Compound; Space group; System; Method; Remark; Result
Rb4SiO4; C2/c, no. 15; -; ML-DFT-r2SCAN; -; static dielectric constant ε0 7.9
InCrO3; P43212, no. 96; -; ML-r2SCAN+U; -; bulk modulus B0 192 GPa
monolayer ZrNCl on NiSi2(110); -; -; ML-r2SCAN+rVV10; -; unrelaxed work of separation W_sep 0.28 J/m²
ScBO3; R-3c; Mg on Sc's site, in the growth that favours it most; ML-r2SCAN with HSE06 band edges; further charges may be stable; E_form (EF at midgap) -0.26 eV
Cu(001) on top of MoO3(100); -; -; ML-r2SCAN+rVV10 with HSE06 band edges; -; n-SBH 0.36 eV
V5In2Ru2O8; Pm; -; ML-DFT-r2SCAN; -; free-carrier plasma frequency 2.66 eV
La7Fe7MoRh22; P-1; -; ML-DFT-r2SCAN; -; predicted E_gap 0.00 eV
amorphous Al78Si14La8 oxide; -; -; ML-r2SCAN with HSE06's shift; "a learned potential made the glass; this method failed a lab check"; predicted Tauc gap 6.42 eV
Sc2TiVB4; P2/m, no. 10; -; ML-DFT-r2SCAN; -; free-carrier plasma frequency 3.07 eV
body-centered cubic V(110) contact on cubic RbHgF3(110); -; -; ML-r2SCAN+rVV10 with HSE06 band edges; this method failed a lab check; n-SBH -0.03 eV
C20H14; P21; interstitial C, in the growth that favours it most; ML-r2SCAN with HSE06 band edges; further charges may be stable; E_form (EF at midgap) 2.44 eV
(110) ZnAl4SnAs6 surface; I-42d, no. 122; -; ML-DFT-r2SCAN; -; ionization potential (IP) 5.43 eV